Surrogate-model predictions

crystal, method, remark, reversible work per unit area to separate the interface into two free surfaces [J m⁻²]
Pb(001) on top of YB2(10−11), surrogate r²SCAN+rVV10, "this method has passed no lab check, and failed one on pairs that react", 1.43